| Compound | Functional | Remark | E [GPa] |
|---|---|---|---|
| amorphous Ge–As–Se (40 at.% Ge, 32 at.% As and 28 at.% Se) | ML-r2SCAN+rVV10 | a learned potential made the glass | 37.4 |
| amorphous TaBaTiGeOx (Ta:Ba:Ti:Ge = 50:34:9:7) | ML-r2SCAN+rVV10 | a learned potential made the glass | 63 |
| amorphous TiGaZnOx (Ti:Ga:Zn = 39:33:28) | ML-r2SCAN+rVV10 | a learned potential made the glass | 105 |
| amorphous TaLaZrYOx (Ta:La:Zr:Y = 46:31:18:5) | ML-r2SCAN+rVV10 | a learned potential made the glass | 96 |
| amorphous C29B27N23Si21 at 2.470 g/cm³ | ML-r2SCAN+rVV10 | a learned potential made the glass | 227 |
| amorphous SnZnZrOx (Sn:Zn:Zr = 58:36:6) | ML-r2SCAN+rVV10 | a learned potential made the glass | 120 |
| amorphous Ga–H (68 at.% Ga and 32 at.% H, 2.140 g/cc) | ML-r2SCAN+rVV10 | a learned potential made the glass | 83 |
| amorphous In–Sb–Te–Se (14 at.% In, 9 at.% Sb, 19 at.% Te and 58 at.% Se) | ML-r2SCAN+rVV10 | a learned potential made the glass | 22.2 |
| amorphous W–Si (67 at.% W and 33 at.% Si, 2.143 g/cc) | ML-r2SCAN+rVV10 | a learned potential made the glass | 230 |
| amorphous YSiNaAlOx (Y:Si:Na:Al = 45:36:12:7) | ML-r2SCAN+rVV10 | a learned potential made the glass | 90 |
| amorphous zirconium titanium germanium oxide (Zr₀.₆₄Ti₀.₂₉Ge₀.₀₇O₂) | ML-r2SCAN+rVV10 | a learned potential made the glass | 131 |
| amorphous Sn51Zn49 oxide | ML-r2SCAN+rVV10 | a learned potential made the glass | 116 |
| amorphous InGeSnOx (In:Ge:Sn = 55:31:14) | ML-r2SCAN+rVV10 | a learned potential made the glass | 100 |
| amorphous HfTaSiOx (Hf:Ta:Si = 68:22:10) | ML-r2SCAN+rVV10 | a learned potential made the glass | 127 |
| amorphous GaTiInOx (Ga:Ti:In = 43:43:14) | ML-r2SCAN+rVV10 | a learned potential made the glass | 114 |
| amorphous Sn61Ge39 oxide | ML-r2SCAN+rVV10 | a learned potential made the glass | 98 |